Estimated by a model fitted to DFT

[surrogate HSE06 hybrid DFT] CaF2 (space group Fm-3m), Hf on Ca's site next to Y on Ca's site: binding energy ((Hf_{Ca}-Y_{Ca}) (q = -2) formed from Hf_{Ca} (q = -1) + Y_{Ca} (q = -1), positive = bound) = 0.23 eV
[estimated HSE06 hybrid DFT] HfO2 (space group Pca21), vacancy of Hf next to interstitial Mn: binding energy ((v_{Hf}-Mnᵢ) (q = -3) formed from v_{Hf} (q = -4) + Mnᵢ (q = +1), positive = bound) = 2.71 eV
[ML-predicted HSE06 hybrid DFT] α-tin monoxide (space group No. 129), defect pair of a H interstitial defect and a Zn-for-Sn substitution (Hᵢ–Zn_{Sn}): binding energy ((Zn_{Sn}-Hᵢ) (q = -1) formed from Zn_{Sn} (q = -2) + Hᵢ (q = +1), positive = bound) = 0.95 eV
[estimated HSE06 hybrid DFT] ordered Hf₀.₅Zr₀.₅O₂ (space group No. 7), defect pair of a Zr vacancy defect and a Ta-for-Zr substitution (v_{Zr}–Ta_{Zr}), an ordered alloy: binding energy ((Ta_{Zr}-v_{Zr}) (q = +1) formed from Ta_{Zr} (q = +1) + v_{Zr} (q = 0), positive = bound) = 0.28 eV
[ML-estimated HSE06 hybrid DFT] diamond cubic silicon (space group No. 227), defect pair of substitutional Zn and substitutional In (Zn_{Si}–In_{Si}): binding energy ((In_{Si}-Zn_{Si}) (q = -1) formed from In_{Si} (q = -1) + Zn_{Si} (q = 0), positive = bound) = 1.09 eV
[ML-HSE06 hybrid DFT] theta-alumina, defect pair of a W-for-Al substitution and a Si-for-Al substitution (W_{Al}–Si_{Al}): binding energy ((Si_{Al}-W_{Al}) (q = -1) formed from Si_{Al} (q = 0) + W_{Al} (q = -1), positive = bound) = 1.04 eV
[ML-HSE06 hybrid DFT] 2H-molybdenum disulfide (space group No. 194), defect pair of a Ca-for-Mo substitution and an Ag-for-Mo substitution (Ca_{Mo}–Ag_{Mo}): binding energy (Fermi level in the middle of the gap, positive = bound) = 0.61 eV
[estimated HSE06 hybrid DFT] wurtzite GaN (space group P63mc), S on N's site next to a vacancy of N: binding energy (Fermi level at the conduction band minimum, positive = bound) = 1.03 eV
[ML-estimated HSE06 hybrid DFT] alpha-germanium, defect pair of a H interstitial defect and substitutional Y (Hᵢ–Y_{Ge}): binding energy (Fermi level at the valence band maximum, positive = bound) = 0.83 eV
[estimated HSE06 hybrid DFT] hafnium silicate (HfSiO₄) (space group No. 141), defect pair of a Si vacancy defect and an Y-for-Hf substitution (v_{Si}–Y_{Hf}): binding energy (Fermi level in the middle of the gap, positive = bound) = -1.14 eV
[estimated HSE06 hybrid DFT] β-Ga2O3 (space group C2/m), vacancy of Ga next to interstitial Li: binding energy (neutral pair from neutral constituents, positive = bound) = 4.49 eV
[ML-HSE06 hybrid DFT] w-aluminum nitride, defect pair of a P-for-N substitution and a P-for-Al substitution (P_{N}–P_{Al}): binding energy ((P_{Al}-P_{N}) (q = +2) formed from P_{Al} (q = +2) + P_{N} (q = 0), positive = bound) = 0.85 eV
[ML-HSE06 hybrid DFT] rutile SnO2 (space group P42/mnm), Re on Sn's site next to Zn on Sn's site: binding energy ((Re_{Sn}-Zn_{Sn}) (q = +2) formed from Re_{Sn} (q = +3) + Zn_{Sn} (q = -1), positive = bound) = 1.9 eV
[ML-predicted HSE06 hybrid DFT] cubic scandium oxide (space group No. 206), defect pair of a Nb-for-Sc substitution and an Al-for-Sc substitution (Nb_{Sc}–Al_{Sc}): binding energy ((Al_{Sc}-Nb_{Sc}) (q = +2) formed from Al_{Sc} (q = 0) + Nb_{Sc} (q = +2), positive = bound) = 0.27 eV
[ML-predicted HSE06 hybrid DFT] 4H-silicon carbide, defect pair of a Zn-for-Si substitution and a P-for-C substitution (Zn_{Si}–P_{C}): binding energy (neutral pair from neutral constituents, positive = bound) = 3.64 eV
[ML-HSE06 hybrid DFT] m-zirconia, defect pair of a W-for-Zr substitution and a Cl-for-O substitution (W_{Zr}–Cl_{O}): binding energy (Fermi level at the conduction band minimum, positive = bound) = 1.05 eV
[ML-estimated HSE06 hybrid DFT] cubic indium oxide, defect pair of a S-for-O substitution and a Mg-for-In substitution (S_{O}–Mg_{In}): binding energy (neutral pair from neutral constituents, positive = bound) = 1.2 eV
[ML-HSE06 hybrid DFT] tetragonal SrTiO3 (space group I4/mcm), O on Ti's site next to Zr on Sr's site: binding energy ((O_{Ti}-Zr_{Sr}) (q = -1) formed from O_{Ti} (q = -2) + Zr_{Sr} (q = +1), positive = bound) = 0.55 eV
[estimated HSE06 hybrid DFT] zincblende gallium antimonide, defect pair of a Ni interstitial defect and a H interstitial defect (Niᵢ–Hᵢ): binding energy ((Hᵢ-Niᵢ) (q = +1) formed from Hᵢ (q = +1) + Niᵢ (q = 0), positive = bound) = 0.24 eV
[ML-estimated HSE06 hybrid DFT] IGZO (InGaZnO₄) (space group No. 10), defect pair of a Sn-for-In substitution and a P-for-O substitution (Sn_{In}–P_{O}), an ordered alloy: binding energy ((P_{O}-Sn_{In}) (q = +2) formed from P_{O} (q = +1) + Sn_{In} (q = +1), positive = bound) = -0.27 eV
[ML-HSE06 hybrid DFT] rhombohedral LaAlO3 (space group R-3c), W on La's site next to interstitial Cu: binding energy ((W_{La}-Cuᵢ) (q = -2) formed from W_{La} (q = -1) + Cuᵢ (q = -1), positive = bound) = 2.21 eV
[ML-predicted HSE06 hybrid DFT] zincblende boron nitride, defect pair of a F interstitial defect and a C-for-N substitution (Fᵢ–C_{N}): binding energy (Fermi level at the conduction band minimum, positive = bound) = -0.79 eV
[ML-estimated HSE06 hybrid DFT] zincblende Si₀.₅Ge₀.₅, defect pair of an O-for-Si substitution and an In-for-Ge substitution (O_{Si}–In_{Ge}), an ordered alloy: binding energy ((In_{Ge}-O_{Si}) (q = +1) formed from In_{Ge} (q = -1) + O_{Si} (q = +2), positive = bound) = 1.61 eV
[ML-HSE06 hybrid DFT] ZB gallium arsenide, defect pair of a Zn-for-Ga substitution and a F-for-As substitution (Zn_{Ga}–F_{As}): binding energy (Fermi level at the valence band maximum, positive = bound) = 1.11 eV